Machine-learning estimates for known or invented materials (not calculations).

formula  symmetry  case  theory  remark  result
tetragonal FeCo12Cu3Ni12Pt  P4/mmm, #123  -  ML-DFT (r2SCAN)  -  magnetisation μ0M 1.257 T
Fd-3m ZnRh2O4(111) on I-42m Zr3GeO8(101)  -  -  ML-r²SCAN+rVV10 with HSE06 band edges  -  conduction-band edge of ZnRh2O4 above that of Zr3GeO8 -1.28 eV
LaSc5  Cm  -  ML-DFT (r2SCAN)  -  ρ × λ (worst axis) 42.8 ×10⁻¹⁶ Ω m²
Mg3Sn2Si  P21/m  -  ML-DFT (r2SCAN)  -  bare Drude plasma energy 4.91 eV
cubic manganese palladium boride Mn6Pd2B  Fm-3m, #225  -  ML-DFT (r2SCAN)  -  spin polarization of the density of states at the Fermi level -11 %
monoclinic europium aluminum gallium fluoride EuAlGaF5  C2/c, #15  -  ML-r²SCAN+rVV10  -  speed of sound (transverse waves) 2.02 km/s
rhombohedral Zn3BAlSe6  R3, #146  point defect Ge(B), in the growth regime where the defect forms most readily  ML-r²SCAN with HSE06 band edges  further charges may be stable  E_f(q = +1, EF = E_VBM) -0.39 eV
orthorhombic La5CoAg2 intermetallic  Pbam, #55  -  ML-DFT (r2SCAN)  -  elastic stiffness constant C66 12.4 GPa
Sm4CrP4  P42/nmc  -  ML-r²SCAN+rVV10  -  elastic stiffness constant C13 47 GPa
Er4Ti8Mn6V3Cu3  Pmm2  -  ML-DFT (r2SCAN)  -  atomic volume 17.1 Å3/atom
ZnSiO3 (100) (C2/c)/BaSnO3 (100) (Pm-3m)  -  -  ML-r²SCAN+rVV10 with HSE06 band edges  -  conduction-band edge of ZnSiO3 above that of BaSnO3 2.17 eV
TiNiCaPt  I-4m2  -  ML-DFT (r2SCAN)  -  imaginary part of the interband dielectric function at 1.25 eV 28.4
Mn3TeSe8  R-3m  -  ML-r²SCAN+rVV10  -  elastic stiffness constant C44 6.3 GPa
orthorhombic praseodymium rhodium hydride Pr2RhH7  Cmmm, #65  -  ML-DFT (r2SCAN)  -  min. plasma freq. 1.62 eV
Co7Ni3  C2/m  -  ML-DFT (r2SCAN)  -  maximum magnetic moment on an individual atom 2.02 μ_B
tetragonal yttrium nickel copper antimonide Y3Ni2CuSb3  I-4m2, #119  neutral point defect V(Y)  ML-DFT (r2SCAN)  -  total magnetic moment difference (cell with one vacancy minus perfect cell) 0.005 μ_B
orthorhombic MnCu2Zn9 intermetallic  Pmmn, #59  -  ML-DFT (r2SCAN)  -  mean imaginary dielectric constant ε₂ due to interband transitions at wavelengths of 800 to 2500 nm 44.1
triclinic Al2ZrAu9Zn2 intermetallic  P-1, #2  -  ML-DFT (r2SCAN)  -  total DOS at the Fermi energy calculated with SOC 0.292 per eV per atom
cubic InCoZn4 intermetallic  F-43m, #216  -  ML-DFT (r2SCAN)  -  total DOS at the Fermi energy calculated with SOC 0.103 per eV per atom
orthorhombic BaCaCdBi2 intermetallic  Cmc21, #36  -  ML-r²SCAN+rVV10 shifted to the HSE06 gap  -  predicted energy difference ΔE (absorption onset minus band gap) 0.254 eV
TbIrSn  P-62m  -  ML-DFT (r2SCAN)  -  elastic stiffness constant C13 114 GPa
Rb2Yb2TiV2S10  P21  -  ML-r²SCAN shifted to the HSE06 gap  -  589 nm birefringence 0.62
trigonal iron chromium bromide FeCrBr6  P-31c, #163  -  ML-r²SCAN+U+rVV10  -  vibrational free energy at 200 K -5.0 meV atom⁻¹
hexagonal nickel rhodium sulfide Ni2Rh9S6  P-62m, #189  -  ML-DFT (r2SCAN)  -  imaginary part of the interband dielectric function at 1.5 eV 28.6
hexagonal silver chromium oxide Ag3Cr7O12  P63/mcm, #193  neutral point defect V(O), under oxygen-rich conditions  ML-DFT (r2SCAN)  -  ΔM_tot 0.00 μ_B
trigonal NiPt3Ag2 intermetallic  P-3m1, #164  -  ML-DFT (r2SCAN)  -  speed of sound (transverse waves) 2.01 km/s
monoclinic Gd4TaNbV2O16  P21, #4  -  ML-r²SCAN shifted to the HSE06 gap  -  long-wavelength refractive index 2.13
W(110) on Sr-ended SrVO3(001) (cubic perovskite structure)  -  -  ML-r²SCAN+rVV10  this method failed a lab check  wetting angle 132 °
trigonal magnesium bismuthide (Mg3Bi2)  P-3m1, #164  -  ML-hybrid DFT (HSE06)  -  predicted direct gap Eg^dir 0.65 eV
cubic Ce6Ca23Sn intermetallic  Fm-3m, #225  -  ML-DFT (r2SCAN)  -  optical dielectric constant (imaginary part, 633 nm) 9.9
monoclinic silver chromium fluoride Ag3CrF6  P21/c, #14  -  ML-r²SCAN and HSE06  -  lattice contribution to the static dielectric constant 5.1
monoclinic rubidium neptunium oxide Rb5NpO6  C2/m, #12  -  ML-hybrid DFT (HSE06)  -  predicted smallest same-k valence-to-conduction gap with SOC 2.90 eV